Neither calculated nor measured, every value below is a machine-learned model's estimate of what the named method would find. Some random noise has been added.

Estimated segregation energy (energy change on moving the dopant from inside the semiconductor to its most stable interface site) for Al at a site normally held by Si at the interface of Si (100) with an overlayer of Sc (hcp) (remark: an idealized interface) (ML-predicted DFT (r2SCAN)): about -1.48 eV.
The ML-predicted DFT (r2SCAN) functional places the interfacial segregation energy for one Zn atom in an interstitial position at the interface between amorphous Zr0.7La0.3O1.85 and Si (100) (remark: an idealized interface; a learned potential made the glass) at about -1.2 eV.
The entry for interstitial Fe at the buried interface of Sr-covered Ge (100) (remark: an idealized interface) records the ML-predicted DFT (r2SCAN) interfacial segregation energy (energy at the preferred interface site, taking the semiconductor interior as zero) as about -1.9 eV.
If ML-predicted DFT (r2SCAN) is used for the IrO2 (rutile type)/Si (111) interface with Bi substituting for Si (remark: an idealized interface), the resulting bulk-to-interface transfer energy (dopant energy at the best interface site minus that in the semiconductor) is -2.25 eV.
The predicted dopant segregation energy for an extra O atom between lattice sites sitting between the LaCu2 film and the Si (111) surface (remark: an idealized interface), using ML-predicted DFT (r2SCAN), is -2.1 eV.
Checked the ML-predicted DFT (r2SCAN) best-site segregation energy (interface minus semiconductor interior) for an interstitial Zn atom in the interfacial region of amorphous SnO2/Si (100) (remark: an idealized interface; a learned potential made the glass) and got about -2.51 eV.
Property: energy of segregation (dopant at the optimal interface site minus dopant in the semiconductor); system: a single vanadium interstitial at the boundary between Ge (100) and a film of amorphous Sc0.9Si0.1O1.55 (remark: an idealized interface; a learned potential made the glass); ML-predicted DFT (r2SCAN) value: -3.42 eV.
ML-predicted DFT (r2SCAN) | a single vanadium interstitial at the buried interface of YSi-covered Ge (110) (remark: an idealized interface) | dopant segregation energy (positive if the dopant prefers the semiconductor interior to every interface site) | -2.7 eV
The value we adopt for the ML-predicted DFT (r2SCAN) interface segregation energy (lowest-energy interface site minus semiconductor bulk site) of the Ga_Ge substitutional defect placed at the ScRu-on-Ge (100) interface (remark: an idealized interface) is -0.68 eV.
Going by ML-predicted DFT (r2SCAN), the segregation energy (best interface site versus semiconductor bulk, negative values favour pile-up) for interstitial Al located at the Ge (111)/Zr2Si boundary (remark: an idealized interface) should be -3.7 eV.
Our ML-predicted DFT (r2SCAN) estimate of the bulk-to-interface segregation energy for Zr at an interstitial site at the buried interface of CrGe-covered Si (111) (remark: an idealized interface) is about -2.5 eV.
ML-predicted DFT (r2SCAN) predicts the segregation energy (energy change on moving the dopant from inside the semiconductor to its most stable interface site) for interstitial Mn at an interface site in the Rh/Si (111) stack (remark: an idealized interface) to be -2.75 eV.
